Surrogate-model predictions

Task: estimate the estimated r²SCAN+rVV10 result for P4/mmm TaRu(101) on P21/m NbSe3(10-1).
Answer: work of interfacial separation 1.92 J/m2